Surrogate-model predictions

a film of tetragonal MoO$_2$(101) on trigonal TiSe$_2$(0001) was studied in estimated r2SCAN+rVV10, where its work of separation equals 0.66 J m⁻².

a film of C15 YRh$_2$(100) on rhombohedral Y$_2$C(10$\bar{1}$4) was studied in estimated r2SCAN+rVV10, where its work of separation equals 2.96 J m⁻².

Within estimated r2SCAN+rVV10, a film of hexagonal Pm(0001) on cubic BaMoO$_3$(111) is found to have a work of separation of 3.05 J m⁻².

a film of cubic FeNi$_3$(111) on cubic GaSb(111)A was studied in estimated r2SCAN+rVV10 (remark: this method failed a lab check: work of separation), where its work of separation equals 2.29 J m⁻².